Please note that all values here are machine-learned estimates of the indicated method's results, not actual calculations or measurements. Some random noise has been added.

For reference, the estimated r2SCAN+rVV10 work of separation (relaxed, with the impurity staying on whichever surface gives the lower energy) for an interface holding 5.8e14 atoms/cm² of Cl between NiAl(110) and TiB(101) (FeB structure) (remark: this method has passed no lab check, and failed one on pairs that react) is 0.4 J/m².
For a film of Cu(111) on B-terminated TaB2(0001) (aluminium diboride structure) with Mg at a dose of 8.1e14 cm^-2 at the interface (remark: not checked against measurements), estimated r²SCAN gives the interfacial work of separation (both surfaces relaxed, impurity retained by the one that binds it more strongly) as 1.9 J/m².
If estimated HSE is used for the complex formed by substitutional Cr on the Si site and Al in an interstitial position (Cr(Si)–Alᵢ) in zinc blende GeSi (ordered alloy), the resulting binding energy (positive if they attract) (between neutral defects) is about 2.42 eV.
In the estimated r²SCAN description of the Pd(001)/PdCoO2(01-12) (delafossite structure) stack with 1 ML of S between the layers (remark: not checked against measurements), the relaxed work of adhesion is about 0.8 J/m².
The estimated HSE data give the capture energy (drop in energy on adding one neutral interstitial to the neutral cluster) for the Cu_i defect trapped by a monovacancy with two S substituted in its first shell in Si (silicon) as 2.7 eV.
